Surrogate-model predictions

Task: estimate the ML-r2SCAN+rVV10 result for the Zn(0001)/InF3(0001) interface (remark: this method failed a lab check: work of separation).
Answer: interfacial work of separation 0.7 J/m^2